Estimates for ideal, clean interfaces

Pd4S(100) on a Pt(111) substrate was studied in estimated r²SCAN+rVV10, where its work of separation (WoS) equals 3.5 J/m^2.

P63/mmc Ti2AlC(0001) on Pna21 ZnGeN2(010) was studied in estimated r²SCAN+rVV10 (remark: this method failed a lab check: work of separation), where its work of separation (WoS) equals 3.95 J/m^2.

Ni(111) bonded to TiO2(001) (brookite type) was studied in estimated r²SCAN+rVV10 (remark: this method failed a lab check: a work of adhesion's change between two substrates), where its interfacial cleavage energy equals 1.4 J/m^2.

Within estimated r²SCAN+rVV10, NiSi2(110) on a TaB2(10-11) substrate is found to have a work of separation (WoS) of 2.3 J/m^2.

A15 W(111) on a Pt2Te3(0001) substrate was studied in estimated r²SCAN+rVV10, where its work of separation (WoS) equals 2.76 J/m^2.

Pm-3m ScAl3(100) on P-3m1 TiSe2(0001) was studied in estimated r²SCAN+rVV10, where its work of separation (WoS) equals 1.23 J/m^2.

MnGa(001) on a Tc(10-10) substrate was studied in estimated r²SCAN+rVV10, where its work of separation (WoS) equals 4.58 J/m^2.

Fe(110) on YF3(010) (β-YF3 structure) was studied in estimated r²SCAN+rVV10 (remark: this method failed a lab check: a work of adhesion's change between two substrates), where its interfacial cleavage energy equals 0.64 J/m^2.

Within estimated r²SCAN+rVV10, I4/mmm Gd2BiO2(001) on I-42m Cu2ZnSiTe4(001) (remark: this method failed a lab check: work of separation) is found to have a work of separation (WoS) of 2.08 J/m^2.

Within estimated r²SCAN+rVV10, Zr(0001) bonded to TiO2(100) (rutile type) (remark: this method failed a lab check: a work of adhesion's change between two substrates) is found to have an interfacial cleavage energy of 2.78 J/m^2.

Pd2Si(0001) on a Ge4As2Te7(0001) substrate was studied in estimated r²SCAN+rVV10 (remark: this method failed a lab check: work of separation), where its work of separation (WoS) equals 1.12 J/m^2.

Fm-3m YH2(111) on Pm-3m Fe4N(100) was studied in estimated r²SCAN+rVV10, where its work of separation (WoS) equals 2.26 J/m^2.